# Machine-learning estimates for known or invented materials (not simulated directly)

Ba<sub>5</sub>TiN<sub>5</sub> [No. 12], neutral Va<sub>N</sub> center, N-rich; ML-r2SCAN+rVV10; E<sub>form</sub> -0.02 eV
Sr<sub>3</sub>La<sub>5</sub>Al<sub>2</sub>Ni<sub>8</sub>Sn<sub>4</sub> [No. 62]; ML-DFT-r2SCAN; estimated E<sub>g</sub> 0.00 eV
Sc<sub>2</sub>Cu<sub>4</sub>In<sub>3</sub> [No. 64], (111) facet; ML-DFT-r2SCAN; γ<sub>surf</sub> 1.26 J m⁻²
LiH3As2O7 [P-1]; ML-DFT-r2SCAN; r2SCAN-BTE orientationally averaged lattice thermal conductivity at room temperature in the isotopically pure limit 2.55 W/m-K
a-SiO<sub>2</sub>/(Te,Dy)O<sub>x</sub>/a-HfO<sub>2</sub> (Te:Dy = 75:25 in the interlayer); ML-DFT-r2SCAN (remark: a learned potential made the glass; this method failed a lab check; the HfO2 is largely crystalline); ΔVt -0.692 V
Im-3m Mo (100) on a Pnma Sn<sub>2</sub>S<sub>3</sub> (101) substrate; ML-r2SCAN+rVV10 (remark: this method failed a lab check); interface separation energy 3.00 J m⁻²
La<sub>4</sub>NSeS<sub>2</sub> [No. 10], (10-1) facet; an ML model of the study of adsorption in HSE06 (starting from r2SCAN's structures); HSE06 adsorption energy of N -0.64 eV
GaCoCu3As4 [P3m1]; ML-r2SCAN+rVV10; enthalpy of formation -0.04 eV atom⁻¹
I4/mmm TiAl3(101) on P4/nmm ThOTe(001); ML-r2SCAN+rVV10 with HSE06 band edges (remark: this method failed a lab check); electron Schottky barrier -0.21 eV
LaPr6BiSb2Se6 [P-31m]; ML-r2SCAN+rVV10; incompressibility 61 GPa
ZrV<sub>6</sub>Al<sub>5</sub> [No. 71]; ML-DFT-r2SCAN; plasma frequency ω<sub>p</sub> 1.95 eV
ordered GeTe<sub>0.25</sub>S<sub>0.75</sub> [No. 2], (-112) facet, from the bulk band edges; ML-r2SCAN+rVV10; ionization potential 5.08 eV
InP/Al0.875Ga0.125Sb on InP(001); ML-HSE06 + spin-orbit coupling (remark: this method failed a lab check); band offset VBM(InP) − VBM(Al<sub>0.875</sub>Ga<sub>0.125</sub>Sb) -0.96 eV
Fm-3m Ag (111) on a R-3m GeSb<sub>2</sub>Te<sub>4</sub> (0001) substrate, lattice match 2; ML-r2SCAN+rVV10 with HSE06 band edges (remark: this method failed a lab check); electron Schottky barrier -0.19 eV
Zn<sub>7</sub>P<sub>10</sub> [No. 43], S<sub>P</sub> center; ML-r2SCAN with HSE06 band edges (remark: further charges may be stable); donor level (0/+) above E<sub>v</sub> 2.08 eV
Ba<sub>4</sub>SbBr<sub>5</sub> [No. 71]; ML-HSEsol; ε<sub>∞</sub> 3.89
Sr3B2Te6 [C2/c]; ML-r2SCAN+rVV10; hole effective mass m<sub>h</sub>* 0.64 m_e
CsPaOSe<sub>2</sub> [No. 11], (10-1) facet; ML-r2SCAN+rVV10; γ<sub>surf</sub> 0.26 J m⁻²
Eu(OH)<sub>2</sub>Cl [No. 46]; ML-DFT-HSE06; ε<sub>∞</sub> 3.37
amorphous Zn62Ta26W12 oxide; ML-r2SCAN+rVV10 (remark: a learned potential made the glass); dens. 6.64 g/cc
TiCuSb [No. 139]; ML-DFT-r2SCAN; estimated E<sub>g</sub> 0.00 eV
SrSnO<sub>3</sub>/Sr<sub>0.5</sub>Pb<sub>0.5</sub>ZrO<sub>3</sub> heterojunction (substrate: KTa<sub>0.75</sub>Nb<sub>0.25</sub>O<sub>3</sub>(001)); an ML model of a dielectric-dependent hybrid + spin-orbit coupling (remark: this method failed a lab check); band offset CBM(Sr<sub>0.5</sub>Pb<sub>0.5</sub>ZrO<sub>3</sub>) − CBM(SrSnO<sub>3</sub>) 1.28 eV
SrHfO<sub>3</sub>/BiYO<sub>3</sub> heterojunction (substrate: PrScO<sub>3</sub>(001)); an ML model of a dielectric-dependent hybrid + spin-orbit coupling (remark: this method failed a lab check); band offset VBM(SrHfO<sub>3</sub>) − VBM(BiYO<sub>3</sub>) -1.55 eV
Ba<sub>4</sub>AuZn [No. 123]; ML-r2SCAN+rVV10; plasma frequency ω<sub>p</sub> 2.99 eV